The numbers that follow are not calculations or measurements: all are machine-learned estimates of what the specified method would give. Some random noise has been added.

Our ML-estimated HSE06 estimate of the incremental binding energy (separate cluster and interstitial minus the combined complex, all neutral) for the defect in germanium made by adding an extra Zr atom between lattice sites to a complex of one vacancy and three Se on adjoining lattice sites is about 2.8 eV.
For F occupying one Ge site paired with Be occupying one Ge site at nearest-neighbour distance in germanium (remark: all defects neutral), the pair binding energy expected from ML-estimated HSE06 is 1.6 eV.
With exchange and correlation described by ML-estimated HSE06, the pair binding energy (neutral charge states, negative if unbound) for the nearest-neighbour pair of Ag substituting for Si and a single W atom replacing Si in silicon is 0.8 eV.
Question: For NiAl(110) bonded to anti-CdI2-type Ta2C(01-11) with F at 0.79 monolayer coverage in between (remark: this method has passed no lab check, and failed one on pairs that react), what is the relaxed work of separation in ML-estimated r2SCAN+rVV10? Answer: 1.0 J/m².
If ML-estimated HSE06 is used for a pair of adjacent defects in Si comprising Ge occupying one Si site and the Pt_i defect, the resulting pair binding energy (neutral charge states, negative if unbound) is 0.1 eV.
Here the neutral-pair binding energy (positive when the pair is more stable than its separate neutral parts) for Y substituting for Ge paired with interstitial N at nearest-neighbour distance in germanium is given by ML-estimated HSE06 as 2.3 eV.
Within ML-estimated HSE06, the complex binding energy (sum of the two neutral formation energies minus that of the neutral pair) for the first-neighbour pair formed by Y occupying one Ge site and a single Pd interstitial in SiGe, ordered as zinc blende (the real alloy is random) comes to 2.2 eV.
Evaluating the solute segregation energy (energy with the dopant at its preferred interface site less that with it in the semiconductor) for the Nb_i defect at the interface that Si(110) forms with IrSn2 (remark: an idealized interface) with ML-estimated r2SCAN gives -1.8 eV.
